P4/nmm CaHBr(001) on Fm-3m CoO(100) / ML-r²SCAN+rVV10 with HSE06 band edges / valence offset (film less substrate): -2.5 eV
Li$_5$Al$_2$Ga$_3$Te$_4$Se$_6$ (P$\bar{1}$, #2) / ML-r²SCAN and r²SCAN+rVV10 / static dielectric constant: 8